Estimates from a network trained on simulations

OsRu/a-HfO₂ | ML-DFT (r2SCAN) (remark: a learned potential made the glass) | unrelaxed work of adhesion: 2.16 J m-2
Zr₃Ni/a-Al₂O₃, with 4.5 interfacial O atoms per nm² | ML-DFT (r2SCAN) (remark: a learned potential made the glass) | unrelaxed work of adhesion: 3.02 J m-2
Cd₃Fe/a-Al₂O₃, with 4.5 interfacial O atoms per nm² | ML-DFT (r2SCAN) (remark: a learned potential made the glass) | unrelaxed work of adhesion: 2.27 J m-2
crystalline Ti₃Ir/a-HfO₂ | ML-DFT (r2SCAN) (remark: a learned potential made the glass) | unrelaxed work of adhesion: 4.31 J m-2
crystalline TaAlC₂/a-HfO₂ | ML-DFT (r2SCAN) (remark: a learned potential made the glass) | unrelaxed work of adhesion: 2.08 J m-2
Y₃Ru/a-HfO₂, with 2 interfacial O atoms per nm² | ML-DFT (r2SCAN) (remark: a learned potential made the glass) | unrelaxed work of adhesion: 3.67 J m-2
OsZr/a-HfO₂, with 2 interfacial O atoms per nm² | ML-DFT (r2SCAN) (remark: a learned potential made the glass) | unrelaxed work of adhesion: 3.80 J m-2
crystalline titanium nitride/a-HfSiO₄, with 7 interfacial O atoms per nm² | ML-DFT (r2SCAN) (remark: a learned potential made the glass) | unrelaxed work of adhesion: 3.24 J m-2
Hf₃Ag/a-Al₂O₃, with 4.5 interfacial O atoms per nm² | ML-DFT (r2SCAN) (remark: a learned potential made the glass) | unrelaxed work of adhesion: 2.92 J m-2
crystalline PdN/a-ZrO₂, with 2 interfacial O atoms per nm² | ML-DFT (r2SCAN) (remark: a learned potential made the glass) | unrelaxed work of adhesion: 2.46 J m-2
W3La on amorphous Al2O3 | ML-DFT (r2SCAN) (remark: a learned potential made the glass) | unrelaxed work of adhesion: 2.34 J m-2
Mo₃La/a-ZrO₂, with 2 interfacial O atoms per nm² | ML-DFT (r2SCAN) (remark: a learned potential made the glass) | unrelaxed work of adhesion: 3.39 J m-2
BiMo/a-HfO₂, with 2 interfacial O atoms per nm² | ML-DFT (r2SCAN) (remark: a learned potential made the glass) | unrelaxed work of adhesion: 1.15 J m-2
crystalline Ru₃Ta/a-HfO₂, with 4.5 interfacial O atoms per nm² | ML-DFT (r2SCAN) (remark: a learned potential made the glass) | unrelaxed work of adhesion: 2.73 J m-2
crystalline Ni₃W/a-Al₂O₃ | ML-DFT (r2SCAN) (remark: a learned potential made the glass) | unrelaxed work of adhesion: 2.03 J m-2
Nb₃Ru/a-HfSiO₄, with 7 interfacial O atoms per nm² | ML-DFT (r2SCAN) (remark: a learned potential made the glass) | unrelaxed work of adhesion: 1.84 J m-2